Neural-network predictions (not first-principles results).

When ordered CaTe0.25Se0.75 (Pmmm, no. 47) is calculated with ML-DFT-HSE06, the clamped-ion dielectric permittivity ε(∞) is 5.18.
When lutetium gold oxide (LuAuO3) (P63cm, no. 185) is calculated with ML-DFT-r2SCAN, the clamped-ion dielectric permittivity ε(∞) is 5.58.
We ran ML-DFT-r2SCAN on sodium selenide (Na2Se) (Pmmn, no. 59) and found that its electronic dielectric permittivity ε_el (r2SCAN meta-GGA) is 3.63.
When MoO(TeO4) (P-1) is calculated with ML-DFT-HSE06, the clamped-ion dielectric permittivity ε(∞) is 4.87.